# Output of a DFT surrogate for real and hypothetical materials (not first-principles results)

We ran ML-r2SCAN on MgCr<sub>4</sub>Mn<sub>5</sub> in P4/mmm, No. 123 and found that its worst-axis resistivity scaling figure of merit ρ<sub>0</sub> × λ is 33.4 ×10⁻¹⁶ Ω m².